{"compound": "Tl2BaSiSe4", "space_group": "I-42m", "method": "ML-r2SCAN+rVV10", "remark": "without LO-TO splitting", "maximum zone-center phonon frequency (no LO-TO splitting) [cm-1]": 397}
{"compound": "amorphous Si57In43 oxide", "method": "ML-r2SCAN+rVV10", "remark": "a learned potential made the glass", "formation energy [eV atom⁻¹]": -2.47}
{"compound": "CaSc5Al3", "space_group": "R3m", "system": "(11-20) surface", "method": "ML-DFT-r2SCAN", "surface energy [J/m^2]": 1.26}
{"compound": "Ca2MgTeO6", "space_group": "P21/c", "system": "(001) surface, from the bulk band edges", "method": "ML-DFT-HSE06", "VBM depth below vacuum [eV]": 6.03}
{"compound": "La2Sc2VBiPt2O14", "space_group": "P21", "method": "ML-r2SCAN+U", "predicted bandgap energy [eV]": 1.64}
{"compound": "AuSb2/ZnO (10-10) interface", "method": "ML-DFT-r2SCAN", "interfacial energy σ [J/m^2]": 1.07}
{"compound": "C13H11CuNO4", "space_group": "Cc", "method": "ML-r2SCAN+rVV10", "effective hole mass [mₑ]": 16.0}
{"compound": "Y (10-10)/ML phosphorene contact", "method": "ML-r2SCAN+rVV10", "unrelaxed work of separation W_sep [J/m^2]": 4.51}